Estimates from a network trained on simulations for possibly hypothetical materials (not simulated directly):

According to ML-DFT-r2SCAN, BaMg$_{7}$Cu$_{5}$ [Imm2] has a Drude plasma energy ħΩ_p of 4.2 eV. According to ML-DFT-r2SCAN, melt-quenched amorphous Se$_{42}$In$_{22}$Te$_{20}$Ge$_{16}$ (remark: a learned potential made the glass) has a low-frequency dielectric constant of 18. At the ML-r2SCAN+rVV10 level, melt-quenched amorphous Si$_{0.59}$Ge$_{0.21}$Zr$_{0.2}$O$_{2}$ (remark: a learned potential made the glass) shows a mass density (ρ) of 3.0 g cm⁻³. According to ML-DFT-r2SCAN, a (001) slab of NaTaN$_{2}$ [Cmce] has a r²SCAN ΔE$_{ads}$(F) of -0.5 eV. At the ML-r2SCAN+U and PBEsol+U level, V$_{4}$SiSe$_{4}$S$_{4}$ [C2/m] shows a low-frequency dielectric constant of 16. According to ML-DFT-r2SCAN, Sc$_{5}$Rh$_{4}$Ir [P4/mmm] has a formation enthalpy of -1.1 eV per atom. According to ML-r2SCAN+rVV10, CsTbSnSe$_{4}$ [P2$_{1}$2$_{1}$2$_{1}$] (remark: without LO-TO splitting) has a top zone-centre optical mode of 257 cm⁻¹. At the ML model of a learned potential level, melt-quenched amorphous Si$_{0.96}$Sc$_{0.04}$O$_{1.32}$N$_{0.44}$ shows a mass density (ρ) of 2.5 g cm⁻³. At the ML-DFT-HSE06 level, ordered CaTe$_{0.5}$Se$_{0.5}$ [I$\bar{4}$2d] shows a high-frequency dielectric constant of 3.8. According to ML-HSE06, on the structure from r2SCAN+rVV10, Ga2O5 [I4/m] has an electronic contribution to the relative permittivity at the HSE06 level of 3.4. At the ML-DFT-r2SCAN level, AgCu$_{2}$F$_{5}$ [Cmcm] shows an estimated band gap of 0.8 eV. According to ML-r2SCAN+rVV10, Fm-3m Pb(110) on R-3 MgPSe3(0001) (remark: this method failed a lab check) has an ideal work of separation (W$_{sep}$) of 0.3 J/m2. At the ML model of a dielectric-dependent hybrid+SOC level, Ba0.5Sr0.5TiO3/LaScO3 on Ca0.5Pb0.5SnO3(001) (remark: this method failed a lab check) shows a ΔE$_{c}$ (second layer relative to the first layer) of 2.6 eV. According to ML-DFT-PBEsol, Cu$_{2}$Zr$_{3}$N$_{4}$ [P4$_{3}$32] has a formation enthalpy of -1.2 eV per atom. According to ML-HSE06+SOC, the AlGaAs (Al content 12.5%)–In$_{0.625}$Al$_{0.25}$Ga$_{0.125}$P heterointerface, coherently strained to (001)-oriented GaAs (remark: this method failed a lab check) has a ΔE$_{c}$ (second layer relative to the first layer) of 0.2 eV. At the ML-DFT-HSE06 level, BaBO$_{2}$(OH) [P2$_{1}$/c] shows an estimated band gap of 6.1 eV. According to ML-r2SCAN+D3, melt-quenched amorphous S$_{50}$Sb$_{32}$As$_{18}$ (remark: a learned potential made the glass) has an estimated bandgap without tail states of 1.7 eV. At the ML-DFT-HSE06 level, Cu$_{6}$H$_{14}$MgN$_{8}$O$_{14}$ [P$\bar{1}$] shows an estimated band gap of 2.7 eV. At the ML-r2SCAN+rVV10 on a learned potential's paths level, migration of the Se vacancy in Ta$_{4}$V$_{6}$Se$_{5}$ [P4/nmm] (path: the easiest) shows a migration barrier of 2.0 eV. According to ML-DD-r2SCANH with spin-orbit coupling, ZrMo$_{2}$O$_{8}$ (zirconium(IV) molybdate) [P$\bar{3}$m1] has an estimated band gap of 5.8 eV. At the ML-DFT-r2SCAN level, the (100) surface of BaHo2PdO5 [P4/mbm] shows a surface energy of 1.5 J/m2. At the ML-DFT-r2SCAN level, a (100) slab of Sr$_{2}$Pb [Fm$\bar{3}$m] shows a surface energy of 0.5 J/m2. At the ML-DFT-r2SCAN level, amorphous La48Al30Co13Ta9 oxide (remark: a learned potential made the glass) shows a low-frequency dielectric constant of 19. At the ML-r2SCAN+rVV10 level, Se and As on each other's sites in IrAsSe [P21] (charge: 0) shows an energy cost of swapping two nearby atoms of 0.5 eV.